We used a machine-learned model to estimate what the named method would give for every value below; these are not calculations or measurements. Some random noise has been added.

Our ML-estimated HSE06 hybrid DFT estimate of the E_bind (neutral defects, positive means attraction) for the Nb–W complex (Nbᵢ–Wᵢ) in diamond cubic silicon (Fd3̄m) is 0.7 eV.
Based on ML-estimated HSE06 hybrid DFT, the binding energy (positive if they attract) (between neutral defects) for a substitutional Se dopant complexed with a substitutional S dopant in Si (silicon) is estimated at 2.54 eV.
Entry for the hydrogen interstitial added to a single AlV defect in diamond cubic elemental silicon: ML-estimated HSE06 hybrid DFT interstitial binding energy (relative to the existing neutral cluster and a distant neutral interstitial, positive if bound) = about 2.5 eV.
System: As on Si's site next to interstitial W in diamond cubic Si (Fd-3m); functional: ML-estimated HSE06 hybrid DFT; pair binding energy (neutral defects, energy cost of separating the pair): -0.1 eV.
The binding energy of the complex (energy released on pairing) for neutral defects obtained with ML-estimated HSE06 hybrid DFT for Ag<sub>Si</sub>–Cu<sub>Si</sub> in zinc-blende SiGe (ordered alloy phase) is about 0.34 eV.
Estimated trapping energy (energy released when the neutral cluster binds one more neutral interstitial) for a vacancy whose nearest neighbours include one Si in diamond-cubic Ge (Fd-3m) with chromium at an interstitial site attached (ML-estimated HSE06 hybrid DFT): about 3.91 eV.
This section concerns a Cl interstitial defect paired with a Pd interstitial defect in α-Ge, whose binding energy (positive if they attract) (between neutral defects) in ML-estimated HSE06 hybrid DFT is 1.1 eV.
Density functional theory with ML-estimated HSE06 hybrid DFT puts the sequential binding energy (energy with which the preformed neutral cluster holds one further neutral interstitial) for the defect in diamond cubic silicon made by adding one sulfur atom in an interstitial position to a single Sn3V defect at about 3.73 eV.
We consider Re on Si's site next to interstitial Au in diamond cubic Si (Fd-3m), for which the ML-estimated HSE06 hybrid DFT binding energy (neutral pair from neutral constituents, isolated defects minus complex) is 1.49 eV.
Q: What is the ML-estimated HSE06 hybrid DFT pairing energy (> 0 is attractive) for neutral pair from neutral constituents for the complex formed by a substitutional bismuth impurity at the silicon site and an interstitial manganese atom in zinc-blende SiGe (F-43m, compositionally ordered alloy)? A: about -0.1 eV.
We consider a Ca–Cu defect pair (Ca_Ge–Cu_Si) in zinc-blende Si0.5Ge0.5 (ordered alloy), for which the ML-estimated HSE06 hybrid DFT binding energy of the complex (energy released on pairing) for neutral defects is about 2.1 eV.
This section concerns Re on Ge's site next to interstitial H in diamond-cubic Ge (Fd-3m), whose complex binding energy for neutral pair from neutral constituents (energy released on pairing) in ML-estimated HSE06 hybrid DFT is 2.09 eV.
Within ML-estimated HSE06 hybrid DFT, the pair binding energy for neutral pair from neutral constituents (positive means attraction) for a complex of the C interstitial and the S interstitial in zinc-blende SiGe (an ordered alloy) comes to 1.98 eV.
The ML-estimated HSE06 hybrid DFT result for the capture energy (drop in energy on adding one neutral interstitial to the neutral cluster) of the molybdenum interstitial held at a vacant site bordered by four Ge in substitutional positions in diamond cubic silicon (Fd-3m) is 2.33 eV.
When an In substitutional next to an Al interstitial defect in diamond-cubic Ge is treated with ML-estimated HSE06 hybrid DFT, the pairing energy (positive means attraction) for neutral defects is 1.6 eV.
The ML-estimated HSE06 hybrid DFT number for the neutral-interstitial binding energy of a dopant-vacancy complex of composition Al2V in diamond cubic Si (Fd-3m) with an interstitial carbon atom attached is 6.07 eV.
Next is Ru on Si's site next to Ti on Si's site in diamond cubic Si (Fd-3m), where ML-estimated HSE06 hybrid DFT puts the E_b for neutral defects (energy released on pairing) at 1.1 eV.
Next is a Ru–Na defect pair (Ru_i–Na_i) in zinc-blende SiGe (ordered alloy structure), where ML-estimated HSE06 hybrid DFT puts the binding energy Eb (energy released on pairing) for neutral pair from neutral constituents at 0.7 eV.
